ML estimates for known or invented materials:

Compound  Space group  System  Theory  Remark  Result
NaSb3O4Cl2  Amm2  -  ML-r2SCAN  -  conduction-band effective mass 0.6 mₑ
germanium dioxide (GeO2)  P21/c  antisite Ge on the O sublattice  ML-HSE06  further charges may be stable  trap level Et − Ev (0/−) 3.4 eV
Nb4Ta3LaO19  P21  -  ML-r2SCAN  without LO-TO splitting  highest Γ-point phonon frequency 977 1/cm
trigonal ZrSe2(0001) deposited on hexagonal InGaO3(0001), fit 2  -  -  ML-r²SCAN+rVV10 with HSE06 band edges  -  valence band offset Ev(film) − Ev(substrate) 2.1 eV
junction between PbSnO3 and LaScO3 on a (001) Ba0.5Sr0.5HfO3 substrate  -  -  an ML model of a dielectric-dependent hybrid + spin-orbit coupling  this method failed a lab check  valence band offset Ev(first layer) − Ev(second layer) 0.5 eV
zinc silicon arsenide (ZnSiAs2)  C222  -  ML-HSE06, on the structure from r²SCAN+rVV10  -  HSE06 electronic dielectric constant 11
Y2B4O9  P-1  -  ML-r2SCAN  -  conduction-band effective mass 5 mₑ
α-FeSi2 contact on InGaP2(110)  -  -  ML-r2SCAN  -  interface energy 1.7 J/m²